Values estimated by a neural network for known or invented materials:

I2O4Pb3Te (Amm2, orthorhombic) by ML-r2SCAN → average electron effective mass 0.5 mₑ